Approximate values: calculated results with some random noise added.

Based on approximate DFT (r2SCAN), the band line-up shift (Si0.5Ge0.5 minus Si) for the Si0.5Ge0.5/Si(110) heterostructure with an interfacial Ge or Si atom replaced by Sn (1.19×10¹⁴ cm⁻²) (remark: the alloy is an ordered stand-in) is estimated at about -0.04 eV.
Applied to monoclinic Al2O3 (100) deposited on TiCoSb (100), approximate r2SCAN+rVV10 with HSE06 band edges gives the conduction band offset of Al2O3 with respect to TiCoSb as about 1.58 eV.
Here the E(interstitial at interface) − E(main interface site) for Br as an interstitial at the interface of Si on Si0.75Ge0.25(001) (1.66×10¹⁴ per cm²) (remark: the alloy is an ordered stand-in) is given by approximate DFT (r2SCAN) as about 0.0 eV.
The value we adopt for the approximate r2SCAN (VASP, unrelaxed) bulk-to-site segregation energy of an atom of phosphorus inserted among 5 Pt and 3 Si neighbours in a void of the amorphous Pt0.50Si0.50 contact film on Si (sample no. 3, site no. 3) is about 2.37 eV.
The minimum segregation energy for Rh with Zr in solid solution (550 K), according to approximate DFT (r2SCAN), is -0.76 eV.
For the Si0.5Ge0.5/Si(110) interface containing Cu interstitials (1.19×10¹⁴ cm⁻²) (remark: the alloy is an ordered stand-in), the energy of segregation from the silicon interior to the interface at the approximate hybrid DFT (HSE06) level of theory is about -0.1 eV.
The entry for the amorphous Al2O3/largely disordered Zn3Ca interface, with 7 interfacial O atoms per nm² (remark: a learned potential made the glass) records the approximate DFT (r2SCAN) rigid work of separation as 2.6 J/m^2.
